| compound | theory | result |
|---|---|---|
| Cmc21 Ge2ON2(010) on I-42d CuInSe2(101) | ML-r²SCAN+rVV10 with HSE06 band edges | valence band offset (Ge2ON2 relative to CuInSe2) -1.83 eV |
| P3121 GaPO4(10-10) on Fm-3m CaSe(100) | ML-r²SCAN+rVV10 with HSE06 band edges | valence band offset (GaPO4 relative to CaSe) -4.62 eV |
| Pmmn CrSBr(001) on top of F-43m ZrCoBi(100) | ML-r²SCAN+rVV10 with HSE06 band edges | valence band offset (CrSBr relative to ZrCoBi) -0.96 eV |
| I41/a SrWO4(001) on top of I41/amd ThSiO4(100), lattice match 2 | ML-r²SCAN+rVV10 with HSE06 band edges | valence band offset (SrWO4 relative to ThSiO4) -0.38 eV |
| P4/ncc Sr3SiO5(101) on top of Pnma CuSbS2(001) | ML-r²SCAN+rVV10 with HSE06 band edges | valence band offset (Sr3SiO5 relative to CuSbS2) -1.54 eV |
| Pnna BiNbO4(010) on P3121 AlAsO4(01-12), fit 2 | ML-r²SCAN+rVV10 with HSE06 band edges | valence band offset (BiNbO4 relative to AlAsO4) 2.50 eV |
| P63mc CdS(11-20) on top of Fm-3m CaF2(111) | ML-r²SCAN+rVV10 with HSE06 band edges | valence band offset (CdS relative to CaF2) 3.52 eV |
| P42/nmc ZrO2(001) on I-42d CuInSe2(110) | ML-r²SCAN+rVV10 with HSE06 band edges | valence band offset (ZrO2 relative to CuInSe2) -3.41 eV |
| Fm-3m HfO2(111) on top of I-42d CuAlS2(110) | ML-r²SCAN+rVV10 with HSE06 band edges | valence band offset (HfO2 relative to CuAlS2) -2.49 eV |
| R-3m KLaTe2(10-14) on top of C2/c SrSiO3(10-1) | ML-r²SCAN+rVV10 with HSE06 band edges | valence band offset (KLaTe2 relative to SrSiO3) 3.45 eV |
| F-43m YNiSb(110) on top of Fm-3m CaO(100) | ML-r²SCAN+rVV10 with HSE06 band edges | valence band offset (YNiSb relative to CaO) 3.40 eV |
| P-43m Cu3TaS4(100) on top of F-43m BeSe(110) | ML-r²SCAN+rVV10 with HSE06 band edges | valence band offset (Cu3TaS4 relative to BeSe) 0.77 eV |
| Pnma GeSe(100) on top of I4/mmm Ba2SnO4(001) | ML-r²SCAN+rVV10 with HSE06 band edges | valence band offset (GeSe relative to Ba2SnO4) 2.18 eV |
| F-43m InAs(111)A on top of R-3m GeSb2Te4(0001), lattice match 2 | ML-r²SCAN+rVV10 with HSE06 band edges | valence band offset (InAs relative to GeSb2Te4) 0.20 eV |
| R-3m Bi2Te2Se(0001) on top of F-43m AlSb(111)A, lattice match 2 | ML-r²SCAN+rVV10 with HSE06 band edges | valence band offset (Bi2Te2Se relative to AlSb) -0.69 eV |
| P63/mmc YSF(0001) on top of P4mm BaTiO3(110), lattice match 3 | ML-r²SCAN+rVV10 with HSE06 band edges | valence band offset (YSF relative to BaTiO3) 1.07 eV |